Neural-network predictions for real and hypothetical materials (not simulated directly).

With ML-r2SCAN+rVV10, we obtain for the cubic Mo3Ge(110)/chalcopyrite CuInTe2(110) interface (remark: this method failed a lab check) an ideal work of separation (W_sep) of 2.81 J/m^2.
Calculations on the orthorhombic Ba2PdF6(100)/tetragonal BaTiO3(210) interface with ML-r2SCAN+rVV10 (remark: this method failed a lab check) yield an ideal work of separation (W_sep) of 1.70 J/m^2.
With ML-r2SCAN+rVV10, we obtain for the α-Cr2O3(0001)/cubic HfO2(111) interface (remark: this method failed a lab check) an ideal work of separation (W_sep) of 1.30 J/m^2.
With ML-r2SCAN+rVV10, we obtain for the tetragonal GeO2(100)/β-WP2(010) interface (remark: this method failed a lab check) an ideal work of separation (W_sep) of 0.72 J/m^2.
Calculations on the bcc V(110)/cubic YH2(111) interface with ML-r2SCAN+rVV10 (remark: this method failed a lab check) yield an ideal work of separation (W_sep) of 2.60 J/m^2.
Calculations on the rhombohedral Pd20Te7(01-12)/HfO2(001) [Pbca] interface with ML-r2SCAN+rVV10 (remark: this method failed a lab check) yield an ideal work of separation (W_sep) of 0.97 J/m^2.
Calculations on the hexagonal AlB2(10-11)/fcc Cu(111) interface with ML-r2SCAN+rVV10 (remark: this method failed a lab check) yield an ideal work of separation (W_sep) of 2.91 J/m^2.
With ML-r2SCAN+rVV10, we obtain for the L12 NbIr3(110)/tetragonal CuGaS2(101) interface, coincidence cell 2 (remark: this method failed a lab check) an ideal work of separation (W_sep) of 2.52 J/m^2.
With ML-r2SCAN+rVV10, we obtain for P6/mmm ThNi2(10-10) on P21/m MoTe2(001) (remark: this method failed a lab check) an ideal work of separation (W_sep) of 1.88 J/m^2.
With ML-r2SCAN+rVV10, we obtain for C2/m In2Si2O7(110) on Fm-3m Al(111) (remark: this method failed a lab check) an ideal work of separation (W_sep) of 1.62 J/m^2.
Calculations on P-4m2 HgCdTe2(001) [zincblende (100)] on P213 RuSi(110) with ML-r2SCAN+rVV10 (remark: this method failed a lab check) yield an ideal work of separation (W_sep) of 1.31 J/m^2.
Calculations on the tetragonal SrHCl(001)/tetragonal HgCdTe2(100) [zincblende (110)] interface with ML-r2SCAN+rVV10 (remark: this method failed a lab check) yield an ideal work of separation (W_sep) of 0.19 J/m^2.
With ML-r2SCAN+rVV10, we obtain for the β-W(100)/fcc Al(100) interface (remark: this method failed a lab check) an ideal work of separation (W_sep) of 4.41 J/m^2.
Calculations on Pnnm Ti2Se(100) on Fm-3m SrO(100) with ML-r2SCAN+rVV10 (remark: this method failed a lab check) yield an ideal work of separation (W_sep) of 1.07 J/m^2.
With ML-r2SCAN+rVV10, we obtain for Imma Zn2SnO4(011) [spinel (111)] on P-3m1 SnS2(0001) (remark: this method failed a lab check) an ideal work of separation (W_sep) of 0.42 J/m^2.
With ML-r2SCAN+rVV10, we obtain for Pnma SrCaGe(100) on P4/nmm LaOF(101), fit 2 (remark: this method failed a lab check) an ideal work of separation (W_sep) of 0.74 J/m^2.
With ML-r2SCAN+rVV10, we obtain for the fcc Rh(111)/trirutile MgSb2O6(001) interface (remark: this method failed a lab check) an ideal work of separation (W_sep) of 2.33 J/m^2.
Calculations on P-3m1 SrMg2N2(0001) on I4/mmm Ba2PbO4(110) with ML-r2SCAN+rVV10 (remark: this method failed a lab check) yield an ideal work of separation (W_sep) of 1.26 J/m^2.
Calculations on the hexagonal BaNiO3(10-10)/wurtzite-derived Zn2PN3(100) interface with ML-r2SCAN+rVV10 (remark: this method failed a lab check) yield an ideal work of separation (W_sep) of 0.96 J/m^2.
With ML-r2SCAN+rVV10, we obtain for the monoclinic MoO2(10-1)/trigonal SrZn2As2(10-11) interface (remark: this method failed a lab check) an ideal work of separation (W_sep) of 0.65 J/m^2.
With ML-r2SCAN+rVV10, we obtain for the Heusler Co2MnGe(100)/TiO2(100) [P42/mnm] interface (remark: this method failed a lab check) an ideal work of separation (W_sep) of 1.84 J/m^2.
Calculations on I-42d AgGaS2(101) on F-43m SiC(110) with ML-r2SCAN+rVV10 (remark: this method failed a lab check) yield an ideal work of separation (W_sep) of 1.53 J/m^2.
With ML-r2SCAN+rVV10, we obtain for the half-Heusler LiZnN(110)/fcc Cu(100) interface (remark: this method failed a lab check) an ideal work of separation (W_sep) of 2.06 J/m^2.
Calculations on the hexagonal Co(0001)/cubic Mg2Ge(111) interface with ML-r2SCAN+rVV10 (remark: this method failed a lab check) yield an ideal work of separation (W_sep) of 1.80 J/m^2.
With ML-r2SCAN+rVV10, we obtain for the zircon-type CaCrO4(101)/tetragonal HfO2(101) interface (remark: this method failed a lab check) an ideal work of separation (W_sep) of 0.85 J/m^2.
With ML-r2SCAN+rVV10, we obtain for the monoclinic MoO2(10-1)/trigonal La2O2Se(0001) interface (remark: this method failed a lab check) an ideal work of separation (W_sep) of 1.34 J/m^2.
With ML-r2SCAN+rVV10, we obtain for the orthorhombic Y3Ge4(001)/orthorhombic InOF(100) interface (remark: this method failed a lab check) an ideal work of separation (W_sep) of 2.40 J/m^2.
Calculations on the tetragonal CoPt(001)/cubic TiNiSn(110) interface with ML-r2SCAN+rVV10 (remark: this method failed a lab check) yield an ideal work of separation (W_sep) of 4.10 J/m^2.
With ML-r2SCAN+rVV10, we obtain for the orthorhombic YAlO3(100)/monoclinic ScAl3N4(010) [wurtzite (11-20)] interface (remark: this method failed a lab check) an ideal work of separation (W_sep) of 2.08 J/m^2.
Calculations on the tetragonal BiOBr(001)/cubic InP(110) interface with ML-r2SCAN+rVV10 (remark: this method failed a lab check) yield an ideal work of separation (W_sep) of 0.23 J/m^2.
Calculations on the L21 Co2MnAl(111)/bcc W(110) interface with ML-r2SCAN+rVV10 (remark: this method failed a lab check) yield an ideal work of separation (W_sep) of 5.23 J/m^2.
With ML-r2SCAN+rVV10, we obtain for the trigonal Ti2O(01-11)/cubic MgS(100) interface (remark: this method failed a lab check) an ideal work of separation (W_sep) of 1.13 J/m^2.